Estimates, from a fitted model

# ML-estimated optical dielectric constant; ML-estimated volume per atom [Å³/atom]; ML-estimated Debye temperature θ_D [K]; ML-estimated highest Γ-point phonon frequency [cm⁻¹]
SbF5: 2.0 15.06 234 750
hexagonal PI5 (#194): 6.3 41.5 95.8 370
Cs2Li5Cl7: 2.5 24.3 241 290
PbZr0.23Ti0.77O3: 5.8 13.19 307 780
BaCuGe4O10: 3.0 14.09 356 960
MgMn3Nb2O9: 4.6 11.38 501 780
Al0.94In0.06N: 4.3 10.73 867 780
Ba3SnAs2Se3S6: 5.7 28.0 207 400